LaTa3Co6BPd9 (space group #59) was studied in ML-HSE06, where its estimated band gap equals 0.0 eV.
β-AlInxGa1−xO3 (x = 0.25)/β-AlxIn1−xGaO3 (x = 0.5) grown on β-AlIn0.25Ga0.75O3(010) was studied in an ML model of a dielectric-dependent hybrid + SOC (remark: this method failed a lab check), where its hole barrier from the first layer into the second equals -0.3 eV.
AlZnPS (space group #89) was studied in ML-r2SCAN, where its electronic permittivity equals 6.3.
Within ML-r2SCAN, amorphous Si52P48 oxide (remark: a learned potential made the glass) is found to have a static dielectric constant of 4.4.
Within ML-PBEsol + SOC, Fe2HfGe2 (space group #139) is found to have a phonon-limited resistivity at 300 K of 41 μΩ cm.
SiN53 (space group #216) was studied in ML-HSE06, where its estimated band gap equals 0.0 eV.
Sc6CN2S3 (space group #160) was studied in ML-r2SCAN, where its energy of formation equals -1.9 eV/atom.
ML SnSe contacted by W(110) was studied in ML-r2SCAN+rVV10, where its unrelaxed work of separation equals 3.8 J/m².
Within ML-r2SCAN, the (010) GaCo4Y4 surface (space group #12) is found to have a work function of 3.4 eV.
Within ML-r2SCAN, SrBi2Ta2O9 (space group Cmc21) is found to have a mean lattice thermal conductivity with one isotope of each element at 300 K by the Boltzmann equation in r2SCAN of 1.6 W/(m K).
amorphous Sb10Se77S13 was studied in ML-r2SCAN+rVV10 (remark: a learned potential made the glass), where its density equals 4.2 g/cm³.
Within ML-r2SCAN, Rb2BaP4S12 (space group I-4) is found to have a mean electron mass of 2.1 m_e.